Approximate values from a learned model

[ML-HSE06] orthorhombic RuRhVS4 in Imma: estimated band-gap energy = 0.0 eV
[ML-HSE06] HfFeRuSi in F-43m: estimated band-gap energy = 1.3 eV
[ML-HSE06] orthorhombic Hf2Sn4Nb2O13 in C2221: estimated band-gap energy = 2.0 eV
[ML-HSE06] triclinic Na3Ni(CO3)(AsO4) in P-1: estimated band-gap energy = 5.2 eV
[ML-DD-RSH-CAM with spin-orbit coupling] tetragonal DyIr3S6 in P-42m (remark: 4f levels left out): estimated band-gap energy = 1.6 eV
[ML-HSE06] monoclinic V3PO9 in Cc: estimated band-gap energy = 2.4 eV
[ML-HSE06] tetragonal LiBaAuAs2 in I-4m2: estimated band-gap energy = 0.0 eV
[ML-HSE06] hexagonal Cs2Y2PaS6 in P-6: estimated band-gap energy = 2.0 eV